Estimated by a model fitted to DFT

Calculations on the C_i-K_i complex in beta-SiC with ML-predicted HSE06 yield a neutral binding energy of 1.57 eV.
With ML-predicted HSE06, we obtain for Cl on O's site next to Te on O's site in β-Ga2O3 a fixed-charge binding energy for Cl_O(+1) + Te_O(+2) → Cl_O–Te_O(+3) of -0.29 eV.
Calculations on substitutional Ga on the Si site and substitutional Se on the Si site side by side in diamond cubic Si [Fd-3m] with ML-estimated HSE06 yield a neutral complex dissociation energy of 1.89 eV.
With surrogate HSE06, we obtain for the P_O-W_Hf pair in HfO2 [Pca21] an association energy for P_O(+1) + W_Hf(+2) → P_O–W_Hf(+3) of 0.76 eV.
With estimated HSE06, we obtain for a Zr atom occupying a Ga site next to a Cu interstitial in wurtzite GaN [P63mc] a binding energy (positive if they attract) (between neutral defects) of 1.2 eV.
With surrogate HSE06, we obtain for the Mn_Al-Mn_Al pair in wurtzite AlN a defect-pair binding energy for Mn_Al(0) + Mn_Al(0) → Mn_Al–Mn_Al(0) of 0.52 eV.
Calculations on the Ca-on-In substitution next to the P_In substitutional defect in bixbyite In2O3 [Ia-3] with surrogate HSE06 yield a binding energy (Fermi level at the conduction band's bottom) of 1.08 eV.
Calculations on W on Al's site next to interstitial O in alpha-Al2O3 with ML-estimated HSE06 yield a binding energy (attraction positive) for W_Al(+3) + O_i(0) → W_Al–O_i(+3) of 0.09 eV.